Estimates, from a fitted model

Columns: ML-estimated enthalpy of formation from the elements [eV/atom]; ML-estimated thermal conductivity [W/(m K)]; ML-estimated melting temperature [kelvin]; ML-estimated Debye θ [K]
Ti2In3: -0.26, 14, 1379, 300
KSiSN: -1.21, 3.4, 1145, 340
KBr2N: -0.87, 0.9, 454, 140
Rb11Tl6Cl29: -1.56, 0.68, 674, 130
Li15P4: -0.69, 8, 1210, 620
Pt2TiGe: -0.75, 5.9, 1623, 200
Y10Ir1.2Cd2.8: -0.38, 0.9, 1331, 230
Tb2WO6: -3.26, 2.7, 2242, 400
KH9S5: -0.35, 2.0, 331, 220
NaHoGeO3.96Te0.04: -2.76, 2.9, 1668, 390
B2Se3: -0.23, 9, 762, 200
AlPd3: -0.67, 44, 1632, 330
RuNbO4: -2.08, 5.6, 1750, 520
GdMn3NbFe2O12: -2.36, 2.7, 1678, 510
LuV2Ga4: -0.39, 16, 1519, 380
Mg3C3N5: -0.62, 10, 1404, 530